At the ML-HSE level, Rb3AgO3 (rubidium silver oxide) in P-1 shows a predicted band gap of 2.7 eV.
At the ML-HSE level, Rb3Li2V5I8Cl9 in I4mm shows a predicted band gap of 0.2 eV.
At the ML-HSE level, Ba2CuF7 (barium copper fluoride) in C2/c shows a predicted band gap of 3.0 eV.
At the ML-HSE level, TiTa2W3RuFe2Sn in P4/nmm shows a predicted band gap of 0.0 eV.
At the ML-HSE level, Y3As2Se in Immm shows a predicted band gap of 0.0 eV.
According to ML-HSE, TbVB4 (terbium vanadium boride) in Pbam (remark: 4f levels left out) has a predicted band gap of 0.0 eV.
According to ML-HSE, CsNaPuS3 in P21/m has a predicted band gap of 1.5 eV.
At the ML-GW (G₀W₀@r²SCAN) level, Ca3Ho3NbO13 in Cmcm (remark: 4f levels left out) shows a predicted band gap of 5.3 eV.
According to ML-HSE, BaHf7C2N12 in P2_1 has a predicted band gap of 2.1 eV.
According to ML-HSE, HgSc3(BO3)4 in R32 has a predicted band gap of 0.1 eV.
At the ML-HSE level, GaGeP in R3m shows a predicted band gap of 1.2 eV.
According to ML-HSE, AcSc(PO4)2 in P-3m1 has a predicted band gap of 6.0 eV.